Properties predicted by machine learning for real and hypothetical materials:

ML-DFT (r2SCAN) gives Ba2 Cu1 Ir3 Sn4 in P-4m2 a predicted band-gap energy of 0.0 eV.
ML-DFT (r2SCAN) gives K1 O12 P4 Pr1 in C2/c an electron effective mass m* of 0.5 m_e.
ML-r2SCAN on a learned potential's paths predicts that diffusion of interstitial Cs in Cs1 P1 Zn1 in P63/mmc (ion charge: 3, path: the easiest) has a migration barrier Em of 0.2 eV.
ML-DFT (r2SCAN) gives Hf9Zr3Co28Ir4Ru2 in P2/m an incompressibility of 193 GPa.
ML-hybrid DFT (HSE06) predicts that a-Si0.66Mg0.2La0.14O1.17N0.37 (remark: a learned potential made the glass) has a predicted bandgap energy with band tails included of 4.5 eV.
ML-DD-RSH-CAM gives Co_B in B2 C2 Ca1 in I4/mcm (remark: further charges may be stable) a charge-state transition level (+/0) referenced to the VBM of 0.3 eV.
ML-DFT (r2SCAN) predicts that Ca1 Er2 S4 in Pnma has an electron effective mass m* of 0.5 m_e.
ML-DFT (r2SCAN) predicts that Y6Al2BC in Fm-3m has a rigidity modulus of 56 GPa.
an ML model of the study of adsorption in HSE06 (starting from r2SCAN's structures) gives the (001) surface plane of As2 Hg1 Mg1 Sn2 in P-1 a S adsorption energy (HSE06) of -0.1 eV.
ML-hybrid DFT (HSE06) predicts that a-MgO-Al2O3-SiO2 (molar ratio 49.4:20.5:30.1) (remark: a learned potential made the glass) has a predicted bandgap energy with band tails included of 5.1 eV.
ML-r2SCAN+rVV10 predicts that a-HfO2-Nb2O5-Y2O3-La2O3 (molar ratio 86.4:6.2:4.5:2.8) (remark: a learned potential made the glass) has a Young's modulus (Y) of 135 GPa.
ML-hybrid DFT (HSE06) gives N_S in S1 Se1 Si1 in P21/c (remark: further charges may be stable) an acceptor ionization energy (0/−) of 1.0 eV.
ML-r2SCAN+rVV10 predicts that the (100) surface of InSn in P4/mmm has an E_surf of 0.5 J m-2.
ML-r2SCAN with HSE06 band edges predicts that MoIr deposited on BP(001) (remark: this method failed a lab check) has an electron injection barrier of 1.2 eV.
ML-r2SCAN+rVV10 with HSE06 band edges gives ZrSiSe/ZrNCl monolayer (remark: this method failed a lab check) an electron injection barrier of 0.4 eV.
ML-r2SCAN+rVV10 with HSE06 band edges gives monolayer SnSe2 on HfTe2 (remark: this method failed a lab check) an electron injection barrier of 0.2 eV.
ML-r2SCAN+rVV10 with HSE06 band edges gives P42/mnm RuO2(110) on Fm-3m SrSe(100) (remark: this method failed a lab check) an electron injection barrier of 2.2 eV.
ML-HSE06+SOC predicts that InAs/In0.75Ga0.25As0.1875P0.8125 (substrate: AlP0.625Sb0.375(110)) (remark: this method failed a lab check) has a valence band offset Ev(InAs) − Ev(In0.75Ga0.25As0.1875P0.8125) of 0.6 eV.
ML-r2SCAN+rVV10 with HSE06 band edges predicts that the Nb2Se3(10-1) [P21/m]/ZnTe(110) [F-43m] contact (remark: this method failed a lab check) has an electron injection barrier of 1.4 eV.
ML-r2SCAN+rVV10 predicts that Ag2 Cl6 Pb1 in R-3 has an incompressibility of 20 GPa.
ML-DFT (r2SCAN) predicts that Ca67B25Si8 amorphous alloy (remark: a learned potential made the glass; the modulus is about 15% above a fully relaxed glass's) has a Young's modulus (Y) of 25 GPa.
ML-r2SCAN+U predicts that Cl1 Co2 Cs2 F7 in P21/m has an incompressibility of 30 GPa.
ML-DFT (r2SCAN) predicts that BaSr7La8Al16 in P21/m has a predicted band-gap energy of 0.0 eV.
ML-hybrid DFT (HSE06) predicts that Ba2 Ni1 O6 Te1 in P63mc has a heat of formation of -2.0 eV per atom.
ML-HSE06+D3 gives Ag1 Cd1 Cu1 S4 Sn1 in I-4 a predicted band-gap energy of 1.3 eV.
ML-DFT (r2SCAN) gives the Li impurity in Ag at T = 600 K an intergranular segregation free energy of -0.1 eV.
ML-DFT (r2SCAN) gives the (01-15) surface plane of O2 Pr1 Rb1 in R-3m an E_surf of 0.6 J m-2.
ML-r2SCAN+rVV10 predicts that H20C43O12 in P21/c has an electron effective mass m* of 3 m_e.
ML-r2SCAN+rVV10 predicts that Na and Au on each other's sites in Cs2NaAuCl6 in I4/mmm (charge: 0) has an energy cost of swapping two nearby atoms of 1.3 eV.
ML-r2SCAN+rVV10 predicts that the (001) surface plane of Sc1 Te3 in P4/mmm has an electron work function of 5.3 eV.
ML-r2SCAN+rVV10 gives a-HfO2-BaO (molar ratio 96:4) (remark: a learned potential made the glass) a ΔE_form of -3.7 eV per atom.
ML-hybrid DFT (HSE06) predicts that H_i in Ga3 In1 N4 in P3m1 (remark: further charges may be stable) has a charge-state transition level (+/0) referenced to the VBM of 1.8 eV.